Neural-network predictions for possibly hypothetical materials (not calculations):

ML-hybrid DFT (HSE06) run on C6H11AlCl2O in P-1 finished: predicted band gap Eg = 6.19 eV
ML-hybrid DFT (HSE06) run on Ta8Pt2C7 (tantalum platinum carbide) in P4/mmm finished: predicted band gap Eg = 0.00 eV
ML-hybrid DFT (HSE06) run on V4Cd3Hg9Rh8F24 in P-1 finished: predicted band gap Eg = 0.00 eV
ML-HSE06+D3 run on GeNpSe3Cl in P-3 finished: predicted band gap Eg = 1.74 eV
ML-hybrid DFT (HSE06) run on Pd12Si5O16 in I23 finished: predicted band gap Eg = 0.28 eV
ML-hybrid DFT (HSE06) run on Zr-Pt-Zn compound Zr2PtZn2 in C2/m finished: predicted band gap Eg = 0.00 eV
ML-GW (G0W0 from r²SCAN) run on In18Se8S19 in P1 finished: predicted band gap Eg = 2.26 eV
ML-G0W0 with spin-orbit coupling run on ZnGa2SnP4 in P-42m finished: predicted band gap Eg = 1.76 eV
ML-hybrid DFT (HSE06) run on Cs4KCe3O8 (cesium potassium cerium oxide) in R-3m finished: predicted band gap Eg = 0.00 eV
ML-hybrid DFT (HSE06) run on NbAlSb (niobium aluminum antimonide) in P4/nmm finished: predicted band gap Eg = 0.00 eV
ML-hybrid DFT (HSE06) run on Ni2CoP2O8 in P21/c finished: predicted band gap Eg = 4.65 eV
ML-hybrid DFT (HSE06) run on Ce6DyMg3N11 (cerium dysprosium magnesium nitride) in P-4n2 (remark: 4f levels left out) finished: predicted band gap Eg = 2.03 eV
ML-HSE06+D3 run on FePd2TaS6 (iron palladium tantalum sulfide) in P-31m finished: predicted band gap Eg = 0.00 eV
ML-hybrid DFT (HSE06) run on KUTiO6H in P21 finished: predicted band gap Eg = 3.87 eV
ML-hybrid DFT (HSE06) run on Ba3ZrSn2O9 (barium zirconium tin oxide) in P21 finished: predicted band gap Eg = 4.59 eV
ML-DD-RSH-CAM with spin-orbit coupling run on In5RhTe3O18 in C2 finished: predicted band gap Eg = 3.12 eV
ML-hybrid DFT (HSE06) run on HgIn4Te3 (mercury indium telluride) in P-43m finished: predicted band gap Eg = 0.00 eV
ML-HSE06 with spin-orbit coupling run on Ba2InO3Cl in P4/nmm finished: predicted band gap Eg = 3.39 eV
ML-hybrid DFT (HSE06) run on KYbMo2O8 in P21 finished: predicted band gap Eg = 4.40 eV
ML-hybrid DFT (HSE06) run on CuMn2GaTe4 (copper manganese gallium telluride) in I-42m finished: predicted band gap Eg = 1.81 eV
ML-hybrid DFT (HSE06) run on Mg3NiSn4O12 (magnesium nickel tin oxide) in I-4 finished: predicted band gap Eg = 3.16 eV
ML-hybrid DFT (HSE06) run on Ti2GaSi5Ni16 in C2/m finished: predicted band gap Eg = 0.00 eV
ML-hybrid DFT (HSE06) run on Y2O2(O2) in P-3m1 finished: predicted band gap Eg = 4.84 eV
ML-hybrid DFT (HSE06) run on LaInSe2 (lanthanum indium selenide) in R-3m finished: predicted band gap Eg = 1.44 eV
ML-hybrid DFT (HSE06) run on SnV2Te4 (tin vanadium telluride) in P21/c finished: predicted band gap Eg = 0.63 eV
ML-hybrid DFT (HSE06) run on Zr3Hg4Te6 in Pmma finished: predicted band gap Eg = 0.00 eV
ML-hybrid DFT (HSE06) run on Ag16Zn8SbSi7O32 in P1 finished: predicted band gap Eg = 0.37 eV
an ML model of an optimally tuned hybrid with spin-orbit coupling run on Tl4Zn3HgS7 (thallium zinc mercury sulfide) in P-43m finished: predicted band gap Eg = 1.44 eV
ML-hybrid DFT (HSE06) run on HoSbPb in P63mc (remark: 4f levels left out) finished: predicted band gap Eg = 0.00 eV
ML-hybrid DFT (HSE06) run on Cr2AlY2K3S10 in C2/m finished: predicted band gap Eg = 0.60 eV
ML-hybrid DFT (HSE06) run on Y-Cu-Ga compound YCuGa4 in P6/mmm finished: predicted band gap Eg = 0.00 eV
ML-hybrid DFT (HSE06) run on W3In2Al4O18F9 in P-1 finished: predicted band gap Eg = 1.54 eV